BaO-terminated BaZrO<sub>3</sub>(001) with a Tl(0001) overlayer
functional: ML-r2SCAN+rVV10 with HSE06 band edges
electron Schottky barrier: 1.9 eV